These calculated values have been blurred a little, so none is exact.

With exchange and correlation described by approximate HSE06, the binding energy (positive if they attract) (between neutral defects) for a vacancy on the nitrogen sublattice complexed with a hafnium atom occupying an aluminum lattice site (VN–HfAl) in wurtzite AlN is 2.7 eV.
We consider a fluorine atom occupying an oxygen lattice site complexed with a fluorine atom occupying an oxygen lattice site (FO–FO) in monoclinic Ga2O3, for which the approximate HSE06 binding energy (positive if they attract) (between neutral defects) is about -0.35 eV.
The value we adopt for the approximate HSE06 binding energy (positive if they attract) (between neutral defects) of Hf on In's site next to Zn on In's site in bixbyite In2O3 (Ia-3) is 1.81 eV.
We consider an yttrium atom occupying a zirconium lattice site complexed with a phosphorus atom occupying a silicon lattice site (YZr–PSi) in zircon (ZrSiO4), for which the approximate HSE06 binding energy (positive if they attract) (between neutral defects) is about 6.17 eV.
[approximate HSE06] The binding energy (positive if they attract) (between neutral defects) for a tungsten atom occupying an indium lattice site complexed with a tin atom occupying an indium lattice site (WIn–SnIn) in InGaZnO4 (P2/m, No. 10, an ordered alloy) is -0.2 eV.
The approximate HSE06 functional places the binding energy (positive if they attract) (between neutral defects) for a vacancy on the gallium sublattice complexed with a silicon atom occupying a gallium lattice site (VGa–SiGa) in zinc-blende GaAs (F-43m, No. 216) (remark: v_Ga can rearrange into a lower defect) at 1.1 eV.
In this work, the binding energy (positive if they attract) (between neutral defects) for a carbon atom occupying an oxygen lattice site complexed with an aluminum atom occupying a zirconium lattice site (CO–AlZr) in HfZrO4 (Pc, No. 7, an ordered alloy) at the approximate HSE06 level is 3.0 eV.
In this work, the binding energy (positive if they attract) (between neutral defects) for hydrogen at an interstitial site complexed with a vacancy on the oxygen sublattice (H_i–V_O) in HfZrO4 (Pc, No. 7, an ordered alloy) (remark: the atom fills the vacancy) at the approximate HSE06 level is 2.99 eV.
In this work, the binding energy (positive if they attract) (between neutral defects) for F on O's site next to Zn on In's site in bixbyite In2O3 (Ia-3) at the approximate HSE06 level is 2.6 eV.
The approximate HSE06 result for the binding energy (positive if they attract) (between neutral defects) of a germanium atom occupying a gallium lattice site complexed with an iron atom occupying a gallium lattice site (GeGa–FeGa) in monoclinic Ga2O3 is 0.65 eV.
We consider interstitial O next to interstitial O in hexagonal La2O3 (P-3m1), for which the approximate HSE06 binding energy (positive if they attract) (between neutral defects) is -0.40 eV.
According to approximate HSE06, the binding energy (positive if they attract) (between neutral defects) for Be on Ga's site next to Sc on Ga's site in wurtzite GaN (P63mc) equals 0.36 eV.
Turning to a magnesium atom occupying a titanium lattice site complexed with an aluminum atom occupying a titanium lattice site (MgTi–AlTi) in rutile TiO2 (remark: sensitive to the host's soft mode), the approximate HSE06 binding energy (positive if they attract) (between neutral defects) amounts to 0.57 eV.
For a vacancy on the sulfur sublattice complexed with a selenium atom occupying a sulfur lattice site (VS–SeS) in 2H-MoS2 (P63/mmc, No. 194), we find the approximate HSE06 binding energy (positive if they attract) (between neutral defects) to be -0.28 eV.
This section concerns a zinc atom occupying a gallium lattice site complexed with a beryllium atom occupying a gallium lattice site (ZnGa–BeGa) in CuAu-I ordered InGaAs2 (P-4m2, No. 115, an ordered alloy), whose binding energy (positive if they attract) (between neutral defects) in approximate HSE06 is -0.09 eV.
